amorphous B39Ti30Au18W13; ML-r2SCAN meta-GGA (remark: a learned potential made the glass); formation energy E_f -0.31 eV per atom
amorphous hafnium zirconium barium aluminum oxynitride (Hf0.43Zr0.41Ba0.08Al0.08O1.187N0.462); ML-r²SCAN+rVV10 (remark: a learned potential made the glass); formation energy E_f -3.04 eV per atom
amorphous Fe56B26P18; ML-r2SCAN meta-GGA (remark: a learned potential made the glass); formation energy E_f -0.06 eV per atom
a-Hf0.45Ti0.41Zr0.14Ox; ML-r²SCAN+rVV10 (remark: a learned potential made the glass); formation energy E_f -3.55 eV per atom
Co0.72Zr0.22Mg0.06 metallic glass; ML-r2SCAN meta-GGA (remark: a learned potential made the glass); formation energy E_f -0.02 eV per atom
amorphous Zn52Hf38W10 oxide; ML-r²SCAN+rVV10 (remark: a learned potential made the glass); formation energy E_f -2.61 eV per atom
amorphous Hf55Ca45 oxide; ML-r²SCAN+rVV10 (remark: a learned potential made the glass); formation energy E_f -3.56 eV per atom
amorphous As42Te26Se32; ML-r²SCAN+rVV10 (remark: a learned potential made the glass); formation energy E_f 0.04 eV per atom
a-Hf0.75Te0.12Sb0.08Sn0.05; ML-r²SCAN+rVV10 (remark: a learned potential made the glass); formation energy E_f -0.29 eV per atom
amorphous silicon aluminum oxynitride (Si0.5Al0.5O1.026N0.483); ML-r²SCAN+rVV10 (remark: a learned potential made the glass); formation energy E_f -2.40 eV per atom
Fe0.42Co0.22B0.19Ni0.17 metallic glass; ML-r2SCAN meta-GGA (remark: a learned potential made the glass); formation energy E_f 0.00 eV per atom
a-Te0.8Hf0.14W0.06O2.06; ML-r²SCAN+rVV10 (remark: a learned potential made the glass); formation energy E_f -1.54 eV per atom
a-Si0.56Bi0.28Ca0.16O1.7; ML-r²SCAN+rVV10 (remark: a learned potential made the glass); formation energy E_f -2.63 eV per atom
a-Zn0.38Ge0.37W0.18In0.07O1.77; ML-r²SCAN+rVV10 (remark: a learned potential made the glass); formation energy E_f -1.83 eV per atom
Ni0.63B0.24Hf0.13 metallic glass; ML-r2SCAN meta-GGA (remark: a learned potential made the glass); formation energy E_f -0.31 eV per atom
amorphous C45Zr27Al25Ga3 oxynitride with 46% N; ML-r²SCAN+rVV10 (remark: a learned potential made the glass); formation energy E_f -2.03 eV per atom